Machine-learning estimates for known or invented materials.

Ni3Zn2Rh2 (space group R-3m, rhombohedral) by ML-DFT (r2SCAN) => predicted band gap 0.00 eV
Sc5Si3–GaN(10-10) interface by ML-r2SCAN with HSE06 band edges (remark: this method failed a lab check) => electron barrier 0.75 eV
In3S4 (space group P-43m) by ML-DFT (r2SCAN) => phonon-limited resistivity at 300 K 127 μΩ cm
CuCa2TeO6 (space group Pmm2, orthorhombic) by ML-DFT (r2SCAN) => hole mass 4.3 m_e
RaNi2(SbO4)2 (space group R-3, rhombohedral) by ML-r2SCAN+U => mean electron mass 0.38 m_e
Ti5Te4(100) (I4/m) on top of Ca3P2O8(0001) (R-3m) by ML-r2SCAN+rVV10 (remark: this method failed a lab check) => work of separation 0.25 J/m²
La2Rh5InB2 (space group P4/mbm, tetragonal) by ML-DFT (r2SCAN) => bulk modulus 161 GPa
Ba5Ga6O14 (space group P2_1/c, monoclinic) by ML-HSE06 with spin-orbit coupling where it matters, over all directions => mean electron mass 0.40 m_e
Li2Se2O7 (space group Pnma, orthorhombic) by ML-hybrid DFT (HSE06) => predicted band gap 5.45 eV
a-As60Te22Sn15S3 by ML-r2SCAN with HSE06's shift (remark: a learned potential made the glass; this method failed a lab check) => predicted Tauc gap 0.36 eV
a-Sr0.7Si0.3O0.69N0.41 by ML-DFT (r2SCAN) (remark: a learned potential made the glass) => formation energy -2.26 eV/atom
Tl7As5 (space group Cm, monoclinic) by ML-r2SCAN+rVV10, quasi-harmonic to first order => mean linear thermal expansion at 300 K by r2SCAN 17.0 10⁻⁶/K